crystal  symmetry  method  effective mass of holes in the c direction [mₑ]
F₄MgPd  P2₁/c  ML-r2SCAN meta-GGA  5.8
AsO₆Ra₂V  P1̄  ML-r2SCAN+U  4.5
(CH₆N₃)(LuF₄)  R3m  ML-r2SCAN+rVV10  3.3
Zn8Cd4Te3Se9  Aem2  ML-r2SCAN+rVV10  1.60
Ba2CrH7  Iba2  ML-r2SCAN meta-GGA  18.9
Rb12Tl3As14I6Br15  P-1  ML-r2SCAN+rVV10  2.15
CdH₃N₅O₂Zr₅  P2₁/c  ML-r2SCAN+rVV10  1.69
Al₈LiO₁₈RbV₂  P3̄m1  ML-r2SCAN meta-GGA  22.5
BaMn₃O₂₄Sr₇Ti₅  P2₁  ML-r2SCAN+U  2.75
Ca15Tc(O2)16  I4/mmm  ML-r2SCAN meta-GGA  6.5
Bi2MgO6  P-31m  ML-r2SCAN+U  2.22
P2O3  Pna21  ML-r2SCAN+U  1.56
Cu₂Na₂Te₄Ti  C222  ML-r2SCAN+rVV10  0.67
Ge₁₅MnS₁₄Sn₁₀Te₁₂  C2/c  ML-r2SCAN+rVV10  0.72
LiO₃RbTh  Cmcm  ML-r2SCAN+rVV10  3.6
FeAs4  C2/c  ML-r2SCAN meta-GGA  0.62
Br₃DyO₉  R3  ML-r2SCAN+rVV10  5.8
Cl₈MgZn₃  R3̄m  ML-r2SCAN+rVV10  3.5
Br₂O₂Pb₂Sr  C2/m  ML-r2SCAN+rVV10  2.51
Cl₄Hg₇P₆  P2₁/c  ML-r2SCAN meta-GGA  0.90
Ac₂O₂Se₂Sr  P4̄m2  ML-r2SCAN meta-GGA  3.1
Al₄GeTe₇  Pmn2₁  ML-r2SCAN+rVV10  2.25
Ca₁₆S₈Se₇Te  R3̄m  ML-r2SCAN+rVV10  1.55
GaInS₅Sr₂  Cmc2₁  ML-r2SCAN meta-GGA  2.11